Surrogate-model predictions

Crystal & Functional & Remark & Interfacial work of separation [J/m2] \\
\hline
Ta-terminated ε-Fe2N-type ditantalum nitride (10−11) with a rhenium (0001) overlayer & ML-estimated r2SCAN+rVV10 & this method has passed no lab check, and failed one on pairs that react & 4.98 \\
tantalum diboride (10-11) [P6/mmm]/potassium chloride (100) [Fm-3m] & ML-estimated r2SCAN+rVV10 & this method failed a lab check: work of separation & 0.51 \\
scandium tantalate (010) [P2/c]/Zr3GeO8 (001) [I-42m] & ML-estimated r2SCAN+rVV10 & - & 2.65 \\
Fm-3m Al(111) on P-3m1 ZrSe2(0001) & ML-estimated r2SCAN+rVV10 & this method failed a lab check: work of separation & 0.55 \\